Estimates, from a fitted model

# ML-estimated Debye temperature [K]; ML-estimated thermal conductivity [W/mK]; ML-estimated atomic volume Ω [Å³ per atom]
LaNi₂Ge₀.₇P₁.₃ is 380, 13.9, 16.2
CoLaP₃ is 450, 4.53, 17.5
Ru₂Cs₄I₁₀O is 96, 0.402, 41
Cs₀.₉Ca₀.₁ is 45, 10.5, 103
MoGeSe3 is 230, 3.46, 22
PdGa₂ is 250, 54, 16.7
VGeS₂ is 340, 10.7, 17.2
Re₂Nb₄Rb₆Te₈S₉ is 160, 0.65, 30
Fe₃Ba₂P₂O₂ is 350, 3.28, 17.5
Nd₀.₈La₀.₂Ni₀.₇₂Bi₂.₁₄ is 180, 8.2, 26
SmMo2Si2C is 410, 14.9, 15.6
Fe₁₂Li₂SrSe₂O₁₇ is 460, 3.32, 11.3
BaZr₀.₉₃Y₀.₀₇O₂.₉₅ is 530, 4.72, 14.9
AgGa₄Na₃O₈ is 360, 3.10, 13.8
IrInZr is 250, 9.2, 19.0
La₀.₉Y₀.₁Cu₀.₄Se₂ is 250, 0.87, 25
Zn₂SiS₄ (Pnma) is 340, 2.65, 20
Rh₂₁Ti₂B₆ is 370, 13.9, 12.4
AgZn₃Ge₂P₅ is 350, 2.43, 19.1
TiSi₁₂Os₄ (Im-3) is 500, 8.2, 13.9